Sr3YN (110) (Pm-3m) with a C (100) (Fd-3m) overlayer
functional: ML-r2SCAN+rVV10 with HSE06 band edges
barrier height for holes going from C to Sr3YN: -0.97 eV

Cu2CdGeS4 (110) (Pmn21) with a Nb2O5 (001) (C2/c) overlayer
functional: ML-r2SCAN+rVV10 with HSE06 band edges
barrier height for holes going from Nb2O5 to Cu2CdGeS4: -3.04 eV

Al4C3 (0001) (R-3m) with a KHoS2 (0001) (R-3m) overlayer
functional: ML-r2SCAN+rVV10 with HSE06 band edges
remark: 4f levels left out
barrier height for holes going from KHoS2 to Al4C3: 1.59 eV

P2/c ScNbO4(010) on R-3m Bi2GeTe4(0001)
functional: ML-r2SCAN+rVV10 with HSE06 band edges
barrier height for holes going from ScNbO4 to Bi2GeTe4: -2.83 eV